Estimates for ideal, clean interfaces

- Imma Ca3GeO(121) on Fm-3m K2O(110): ML-r2SCAN+rVV10 work of separation 1.02 J/m²
- Fm-3m NbC (100) on top of Fm-3m KBr (100): ML-r2SCAN+rVV10 (remark: this method failed a lab check: work of separation) work of separation 0.43 J/m²
- Pnnm Zr2Se(010) on Fm-3m AcH2(111): ML-r2SCAN+rVV10 work of separation 1.65 J/m²
- Fm-3m HoS(100) on Pm-3m TmIn3(110): ML-r2SCAN+rVV10 work of separation 1.26 J/m²
- Pm-3m YZn (100) on top of P4₂/mnm ZnF₂ (100): ML-r2SCAN+rVV10 (remark: this method failed a lab check: work of separation) work of separation 2.8 J/m²
- P6₃/mmc Sr (10-11) on top of R-3m RbYS₂ (10-14): ML-r2SCAN+rVV10 (remark: this method failed a lab check: work of separation) work of separation 0.56 J/m²
- Fm-3m Th (100) on top of P2₁3 OsSi (100): ML-r2SCAN+rVV10 (remark: this method failed a lab check: work of separation) work of separation 4.06 J/m²
- Pm-3m HoTl (110) on top of Pm-3m VIr₃ (111): ML-r2SCAN+rVV10 work of separation 3.55 J/m²
- Cmcm NiB (010) on top of Fm-3m CsF (100): ML-r2SCAN+rVV10 (remark: this method failed a lab check: work of separation) work of separation 0.33 J/m²
- Fe(110) on VB(101) (CrB structure): ML-r2SCAN+rVV10 (remark: this method has passed no lab check, and failed one on pairs that react) work of separation 4.9 J/m²
- Sr(001) on TiSi2(001) (C54 structure): ML-r2SCAN+rVV10 (remark: this method has passed no lab check, and failed one on pairs that react) work of separation 1.44 J/m²
- Cmcm ScGe (001) on top of Pm-3m BaNbO₃ (100): ML-r2SCAN+rVV10 work of separation 1.64 J/m²
- Pm-3m Ti₃AlC (111) on top of P-3m1 SnSe₂ (0001): ML-r2SCAN+rVV10 (remark: this method failed a lab check: work of separation) work of separation 3.22 J/m²
- P63/mmc NiSb(10-10) on Im-3m Nb(110): ML-r2SCAN+rVV10 work of separation 2.49 J/m²
- Fm-3m ScSe(100) on Pnma YScO3(001): ML-r2SCAN+rVV10 (remark: this method failed a lab check: work of separation) work of separation 1.13 J/m²
- P4/mmm MnAl(001) on Fm-3m Na2Te(111): ML-r2SCAN+rVV10 (remark: this method failed a lab check: work of separation) work of separation 0.56 J/m²